Learned estimates of DFT results for possibly hypothetical materials (not simulated directly):

1. rhombohedral barium palladium germanide (Ba$_{2}$PdGe) (R3m): ML-r²SCAN+rVV10 shear modulus G 5.7 GPa